Machine-learning estimates, not calculations

Ti(0001) on Ta<sub>3</sub>N<sub>5</sub>(011) (pseudobrookite type) by ML-r2SCAN+rVV10 (remark: this method failed its lab check) -> work of separation 3.67 J/m²
Pna21 CdP2(100) on Cmcm BaPdS2(010) by ML-r2SCAN+rVV10 -> work of separation 0.78 J/m²
Fm-3m Pd(110) on P63/mmc WSe2(0001) by ML-r2SCAN+rVV10 (remark: this method failed a lab check: work of separation) -> work of separation 1.37 J/m²
P6/mmm YB2(10-10) on P42/nmc Nb4O5(201) by ML-r2SCAN+rVV10 -> work of separation 3.07 J/m²
tetragonal Nb<sub>5</sub>Si<sub>3</sub>(100) on top of cubic SmRh(100) by ML-r2SCAN+rVV10 -> work of separation 4.43 J/m²
P-6m2 ZrTe(11-20) on Fm-3m PbTe(110) by ML-r2SCAN+rVV10 (remark: this method failed a lab check: work of separation) -> work of separation 1.11 J/m²
P63/mmc Tb(10-11) on P6/mmm ScB2(10-11) by ML-r2SCAN+rVV10 -> work of separation 2.69 J/m²
F-43m AlSb(110) on P63/mmc BaAgP(10-10) by ML-r2SCAN+rVV10 -> work of separation 0.87 J/m²
cubic Cu(100) on top of orthorhombic CaNb<sub>2</sub>O<sub>6</sub>(100) by ML-r2SCAN+rVV10 (remark: this method failed a lab check: work of separation) -> work of separation 0.39 J/m²
P63/mmc Co(0001) on P-3m1 SiTe2(0001) by ML-r2SCAN+rVV10 -> work of separation 1.92 J/m²
tetragonal RuO<sub>2</sub>(110) on top of cubic PaIr<sub>3</sub>(110) by ML-r2SCAN+rVV10 -> work of separation 3.19 J/m²
hexagonal Ta<sub>3</sub>AlC<sub>2</sub>(0001) on top of cubic CoSi<sub>2</sub>(110) by ML-r2SCAN+rVV10 -> work of separation 4.97 J/m²
P6/mmm YSi2(10-10) on Pm-3m ZrRu(111) by ML-r2SCAN+rVV10 -> work of separation 4.62 J/m²
orthorhombic VB(010) on top of cubic PbTe(100) by ML-r2SCAN+rVV10 (remark: this method failed a lab check: work of separation) -> work of separation 2.5 J/m²
cubic Co<sub>2</sub>MnSi(110) on top of tetragonal Nb<sub>4</sub>O<sub>5</sub>(100) by ML-r2SCAN+rVV10 -> work of separation 3.12 J/m²
tetragonal VNi<sub>3</sub>(101) on top of cubic Li<sub>2</sub>O(111) by ML-r2SCAN+rVV10 (remark: this method failed a lab check: work of separation) -> work of separation 1.55 J/m²